Neither calculated nor measured, every value below is a machine-learned model's estimate of what the named method would find. Some random noise has been added.

Here the binding energy of the complex for neutral pair from neutral constituents (energy released on pairing) for the complex formed by C substituting for O and a vanadium interstitial defect in α-tin monoxide (P4/nmm) is given by ML-HSE06 hybrid DFT as 2.0 eV.
ML-HSE06 hybrid DFT puts the binding energy E_b for neutral defects (> 0 is attractive) for Sc on Si's site next to Zn on Si's site in ZrSiO4 (I41/amd) at 0.1 eV.
With the ML-HSE06 hybrid DFT functional, the binding energy (positive if they attract) (between neutral defects) for a complex of substitutional Cu on the Al site and substitutional Sn on the Al site in rhombohedral perovskite LaAlO3 works out to about 3.78 eV.
Modelling a vacancy of W next to Sc on W's site in 2H-WS2 (P63/mmc) with ML-HSE06 hybrid DFT, one finds that the complex binding energy for neutral defects (positive means attraction) is 0.1 eV.
The entry for the O–Zn complex (O<sub>i</sub>–Zn<sub>i</sub>) in zinc blende InP (F-43m) records the ML-HSE06 hybrid DFT pairing energy (neutral defects, > 0 is attractive) as 1.2 eV.
The ML-HSE06 hybrid DFT E_bind (neutral defects, energy cost of separating the pair) for Be on Sc's site next to interstitial W in cubic Sc2O3 (Ia-3) is 5.81 eV.
When the complex formed by a C dopant on a Te site and interstitial Ag in CdTe (cadmium telluride) is treated with ML-HSE06 hybrid DFT, the binding energy E_b for neutral defects (positive if bound) is about 1.50 eV.
Based on ML-HSE06 hybrid DFT, the binding energy (positive if they attract) (between neutral defects) for a nearest-neighbor Hf_{i}–Co_{i} pair in cubic ZnSe is estimated at about 1.7 eV.
The ML-HSE06 hybrid DFT number for the complex binding energy (positive means attraction) for neutral defects of Zn in an interstitial position adjacent to Sb replacing As in CuAu-I ordered InGaAs$_{2}$ (P-4m2, tetragonal, ordered alloy) is 0.5 eV.
If you need the complex binding energy (neutral pair from neutral constituents, positive if bound) for H on O's site next to Se on O's site in monoclinic ZrO2 (P21/c), ML-HSE06 hybrid DFT gives 0.53 eV.
The ML-HSE06 hybrid DFT prediction for the complex binding energy for neutral pair from neutral constituents (> 0 is attractive) of a Moᵢ-Sb_In pair in InP (indium monophosphide) is about 0.83 eV.
